1. zinc beryllium tin arsenide ZnBeSn2As4 [No. 82]: ML-r2SCAN vibrational free energy (50 K) 36.0 meV/atom